trigonal Rb2TeO3 (P-3), oxygen self-interstitial by ML-DD-RSH-CAM (remark: further charges may be stable) -> transition level above valence band (0/-1) 4.27 eV